Machine-learning estimates (not calculations).

crystal & space group & system & method & remark & result \\
\hline
glassy arsenic-tellurium-selenium (27 at.% As, 62 at.% Te and 11 at.% Se) & - & - & ML-r2SCAN+rVV10 & a learned potential made the glass & density ρ 5.4 g/cc \\
glassy In$_{26.3}$Zn$_{11.9}$Ga$_{4.2}$O$_{57.6}$ & - & - & ML-r2SCAN & a learned potential made the glass & DC dielectric constant 15 \\
Al$_2$O$_3$–Cd$_3$Sn interface, with 2 interfacial O atoms per nm² & - & - & ML-r2SCAN & a learned potential made the glass & unrelaxed interfacial separation energy per unit area 1.7 J m⁻² \\
glassy gallium-germanium-tellurium (19 at.% Ga, 16 at.% Ge and 65 at.% Te) & - & - & ML-HSE06 & a learned potential made the glass & estimated E$_g$ excluding tail states 1.4 eV \\
1L-ZrNCl/PdTe$_2$ & - & - & ML-r2SCAN+rVV10 & - & unrelaxed separation energy per unit area 0.2 J m⁻² \\
wurtzite-stannite Cu$_2$HgSiS$_4$ & - & gallium replacing mercury (GaHg) & ML-HSE06 & further charges may be stable & (0/−1) thermodynamic transition level above the valence band edge 1.5 eV \\
RuC & Ima2 & - & ML-HSE06 & - & estimated band-gap energy 0.0 eV \\
FeV$_3$O$_9$ & C2/c, no. 15 & - & ML-DD-r2SCANH & - & estimated band-gap energy 4.0 eV \\
Li$_3$Nd$_2$Ga$_6$Ag$_3$Se$_{15}$ & F$\bar{4}$3m, no. 216 & - & ML-HSEsol & - & clamped-ion dielectric permittivity ε(∞) 6.6 \\
Hf$_2$ZnSn$_3$PdO$_{11}$ & P$\bar{1}$, no. 2 & - & ML-HSE06, on the structure from r2SCAN+U & - & clamped-ion dielectric permittivity ε(∞) 4.4 \\
Mg$_4$CoCu$_3$ & Pmm2, no. 25 & - & ML-r2SCAN & - & estimated band-gap energy 0.0 eV \\
(10$\bar{1}$0) AlAg$_2$BSe$_4$ surface & P6$_3$mc, no. 186 & - & ML-r2SCAN+rVV10 & - & ionisation energy 5.5 eV \\